{"compound": "TlRuTe2O8", "space_group": "C2/m", "method": "ML-r²SCAN+U", "hole mass [m_e]": 4.5}
{"compound": "hexagonal CsNbW₂Se₆", "space_group": "P6̄2m", "method": "ML-r²SCAN+rVV10", "hole mass [m_e]": 1.20}